Compound & Method & Remark & Electron barrier [eV] \\
\hline
ScRh$_3$ (110) on a Zn$_2$SnO$_4$ (010) [spinel (110)] substrate & ML-r2SCAN+rVV10 with HSE06 band edges & this method failed a lab check & 0.13 \\
Zr$_2$Ni (110) on an Ag$_2$BaS$_2$ (0001) substrate & ML-r2SCAN+rVV10 with HSE06 band edges & this method failed a lab check & 0.06 \\